crystal	space group	system	functional	remark	result
monoclinic RuWO₄N	C2/m	-	ML-r2SCAN+rVV10	-	hole effective mass m_h* 1.40 m_e
TbOs4B4	P42/n	-	ML-r2SCAN	-	resistivity ρ at 300 K 176 micro-ohm cm
rhombohedral AuMnAlSe₃	R32	-	ML-r2SCAN	-	modulus of rigidity 14.0 GPa
Ca2IrAu7Al2	Pmmm	-	ML-r2SCAN	-	predicted E_gap 0.00 eV
monoclinic Ba₅SnTe₂Se₄	P2₁	-	ML-r2SCAN+rVV10	without LO-TO splitting	highest optical phonon frequency at Γ 157 1/cm
Lu3InN4	P2/c	-	ML-r2SCAN	-	electronic contribution to the dielectric constant 8.1
rhombohedral Rb₂₈HgBe₇P₁₄	R3	-	ML-HSE06	-	predicted E_gap 1.68 eV
CuAl(001)/GeSe(100) interface, coincidence cell 3	-	-	ML-r2SCAN+rVV10 with HSE06 band edges	this method failed a lab check	n-type barrier height 0.58 eV
Ba9Fe3Cu2Ge15O43	C2	-	ML-r2SCAN+U	without LO-TO splitting	highest optical phonon frequency at Γ 856 1/cm
triclinic Ba₃Ca₂Nb₂O₁₁	P1	-	ML-r2SCAN	-	electronic contribution to the dielectric constant 4.15
cubic Mg₂CuAg	Fm3̄m	-	ML-r2SCAN	-	r2SCAN plasma frequency 8.49 eV
orthorhombic Li₅CrCl₈	Cmmm	-	ML-r2SCAN+U and HSE06	-	ε_s 8.3
monoclinic Nd₄Ca₇Ge₆	C2/m	-	ML-r2SCAN	-	incompressibility 45.9 GPa
HfRu(110)/cubic InN(110) interface	-	-	ML-r2SCAN+rVV10 with HSE06 band edges	this method failed a lab check	n-type barrier height -0.83 eV
trigonal LaRuRh	P3m1	(0001) face	ML-r2SCAN	-	surface energy per unit area 1.19 J/m2
trigonal Y₂Ta₂GaNi₁₃SnGe	P3̄m1	(0001) face	ML-r2SCAN	-	surface energy per unit area 1.45 J/m2
AgCd2InS4	I-42m	Ag vacancy, in the growth that favours it most	ML-r2SCAN with HSE06 band edges	further charges may be stable	formation energy (E_F = E_g/2) 0.74 eV
Ba2NiPt2	P-3m1	-	ML-r2SCAN	-	incompressibility 35.8 GPa
triclinic BaZr₂O₅	P1̄	(110) face, from the bulk band edges	ML-r2SCAN	-	E_vac − E_VBM 5.45 eV
monoclinic CH₇N₉	P2₁/c	-	ML-r2SCAN	-	ε_s 4.04
La6Ag10Sb3O20	Pmmm	-	ML-r2SCAN	-	predicted E_gap 0.00 eV
monoclinic LiTeSiSe₄	P2₁	-	ML-r2SCAN+rVV10	-	incompressibility 19.7 GPa
largely disordered NiV/amorphous ZrO₂, with 7 O/nm² at the interface	-	-	ML-r2SCAN	a learned potential made the glass	W_sep (unrelaxed) 3.19 J/m2
BaZrO₃(110) on a CdTe(110) substrate	-	-	ML-r2SCAN+rVV10 with HSE06 band edges	-	VBO (BaZrO₃ relative to CdTe) -2.24 eV
ScSiI	P-3m1	-	ML-r2SCAN+rVV10	-	formation enthalpy -1.00 eV atom⁻¹
hexagonal Ti₂GeN	P6₃/mmc	-	ML-r2SCAN, quasi-harmonic to first order	-	mean linear thermal expansion coefficient at 300 K from r2SCAN 9.0 ×10⁻⁶ K⁻¹
orthorhombic H₅C₈S₆Cl₅	C222	-	ML-r2SCAN+rVV10	-	predicted E_gap 2.18 eV
InAs₀.₅P₀.₅/Al₀.₄₃₇₅Ga₀.₅₆₂₅Sb heterojunction, pseudomorphic on InAs(001)	-	-	ML-HSE06+SOC	this method failed a lab check	VBO (InAs₀.₅P₀.₅ relative to Al₀.₄₃₇₅Ga₀.₅₆₂₅Sb) -0.57 eV
Ba0.5Sr0.5HfO3/SrTiO3 on Ba0.5Pb0.5SnO3(001)	-	-	an ML model of a dielectric-dependent hybrid+SOC	this method failed a lab check	VBO (Ba₀.₅Sr₀.₅HfO₃ relative to SrTiO₃) -0.84 eV
β-Ga₂O₃/β-Al₁.₂₅Ga₀.₇₅O₃ heterojunction, pseudomorphic on β-Al₁.₂₅Ga₀.₇₅O₃(010)	-	-	an ML model of a dielectric-dependent hybrid+SOC	this method failed a lab check	CBO (β-Al₁.₂₅Ga₀.₇₅O₃ relative to β-Ga₂O₃) 1.40 eV
S6O18	R-3	-	ML-r2SCAN	-	predicted E_gap 6.35 eV
1L-GeSe/AuIn₂(111)	-	-	ML-r2SCAN+rVV10 with HSE06 band edges	this method failed a lab check	n-type barrier height 0.81 eV